# Values estimated by a neural network for materials that may not exist (not calculations)

InₓGa₁₋ₓSb (x = 0.25)/ZnTe heterostructure grown on Cd₀.₈₇₅Mg₀.₁₂₅Se(110)
functional: ML-HSE06 + spin-orbit coupling
remark: this method failed a lab check
conduction band discontinuity ΔE_c (positive if higher in ZnTe): 0.65 eV

InₓAl₁₋ₓAs (x = 0.3125)/MgSe₁₋ₓTeₓ (x = 0.5625) heterostructure grown on InP(001)
functional: ML-HSE06 + spin-orbit coupling
remark: this method failed a lab check
conduction band discontinuity ΔE_c (positive if higher in MgSe₀.₄₃₇₅Te₀.₅₆₂₅): 0.37 eV

Al₀.₃₁₂₅Ga₀.₆₈₇₅As₀.₂₅Sb₀.₇₅/In₀.₁₂₅Al₀.₈₇₅As₀.₆₈₇₅P₀.₃₁₂₅ heterostructure grown on InAs₀.₂₅P₀.₇₅(110)
functional: ML-HSE06 + spin-orbit coupling
remark: this method failed a lab check
conduction band discontinuity ΔE_c (positive if higher in In₀.₁₂₅Al₀.₈₇₅As₀.₆₈₇₅P₀.₃₁₂₅): -0.24 eV

In₀.₄₃₇₅Ga₀.₅₆₂₅As₀.₂₅P₀.₇₅/InₓAl₁₋ₓAs (x = 0.625) heterostructure grown on GaAs₀.₆₂₅Sb₀.₃₇₅(001)
functional: ML-HSE06 + spin-orbit coupling
remark: this method failed a lab check
conduction band discontinuity ΔE_c (positive if higher in In₀.₆₂₅Al₀.₃₇₅As): -0.06 eV

Cd0.4375Mg0.5625S0.9375Se0.0625/In0.9375Ga0.0625As0.4375P0.5625 on GaAs(001)
functional: ML-HSE06 + spin-orbit coupling
remark: this method failed a lab check
conduction band discontinuity ΔE_c (positive if higher in In₀.₉₃₇₅Ga₀.₀₆₂₅As₀.₄₃₇₅P₀.₅₆₂₅): -0.40 eV

Ge/HgₓMg₁₋ₓS (x = 0.25) heterostructure grown on GaAs(001)
functional: ML-HSE06 + spin-orbit coupling
remark: this method failed a lab check
conduction band discontinuity ΔE_c (positive if higher in Hg₀.₂₅Mg₀.₇₅S): -0.17 eV

MgS0.125Te0.875/CdSe0.25Te0.75 on CdTe(001)
functional: ML-HSE06 + spin-orbit coupling
remark: this method failed a lab check
conduction band discontinuity ΔE_c (positive if higher in CdSe₀.₂₅Te₀.₇₅): -1.13 eV

ZnO/Mg0.3125Cd0.25Zn0.4375O on Cd0.25Zn0.75O(0001)
functional: ML-HSE06 + spin-orbit coupling
remark: this method failed a lab check
conduction band discontinuity ΔE_c (positive if higher in Mg₀.₃₁₂₅Cd₀.₂₅Zn₀.₄₃₇₅O): -0.11 eV

In0.6875Ga0.3125As/GaAs on GaAs(001)
functional: ML-HSE06 + spin-orbit coupling
remark: this method failed a lab check
conduction band discontinuity ΔE_c (positive if higher in GaAs): 0.51 eV

Ge/In0.5Al0.1875Ga0.3125As on InP(001)
functional: ML-HSE06 + spin-orbit coupling
remark: this method failed a lab check
conduction band discontinuity ΔE_c (positive if higher in In₀.₅Al₀.₁₈₇₅Ga₀.₃₁₂₅As): 0.05 eV

In₀.₂₅Al₀.₇₅As₀.₁₈₇₅P₀.₈₁₂₅/HgₓZn₁₋ₓSe (x = 0.0625) heterostructure grown on CdSe(001)
functional: ML-HSE06 + spin-orbit coupling
remark: this method failed a lab check
conduction band discontinuity ΔE_c (positive if higher in Hg₀.₀₆₂₅Zn₀.₉₃₇₅Se): -0.16 eV

In₀.₅Al₀.₁₂₅Ga₀.₃₇₅As/Al₀.₃₇₅Ga₀.₆₂₅As₀.₀₆₂₅Sb₀.₉₃₇₅ heterostructure grown on GaSb(001)
functional: ML-HSE06 + spin-orbit coupling
remark: this method failed a lab check
conduction band discontinuity ΔE_c (positive if higher in Al₀.₃₇₅Ga₀.₆₂₅As₀.₀₆₂₅Sb₀.₉₃₇₅): 0.98 eV

In₀.₇₅Ga₀.₂₅As₀.₅P₀.₅/InₓAl₁₋ₓP (x = 0.5) heterostructure grown on InP(110)
functional: ML-HSE06 + spin-orbit coupling
remark: this method failed a lab check
conduction band discontinuity ΔE_c (positive if higher in In₀.₅Al₀.₅P): 0.49 eV

In₀.₄₃₇₅Al₀.₅₆₂₅As₀.₉₃₇₅P₀.₀₆₂₅/InₓGa₁₋ₓAs (x = 0.875) heterostructure grown on In₀.₃₇₅Al₀.₆₂₅Sb(001)
functional: ML-HSE06 + spin-orbit coupling
remark: this method failed a lab check
conduction band discontinuity ΔE_c (positive if higher in In₀.₈₇₅Ga₀.₁₂₅As): -0.64 eV

InAs/Al₀.₃₁₂₅Ga₀.₆₈₇₅As₀.₉₃₇₅Sb₀.₀₆₂₅ heterostructure grown on InP(110)
functional: ML-HSE06 + spin-orbit coupling
remark: this method failed a lab check
conduction band discontinuity ΔE_c (positive if higher in Al₀.₃₁₂₅Ga₀.₆₈₇₅As₀.₉₃₇₅Sb₀.₀₆₂₅): 0.39 eV

In0.5Ga0.5As/GaAs0.75P0.25 on AlP(110)
functional: ML-HSE06 + spin-orbit coupling
remark: this method failed a lab check
conduction band discontinuity ΔE_c (positive if higher in GaAs₀.₇₅P₀.₂₅): 0.59 eV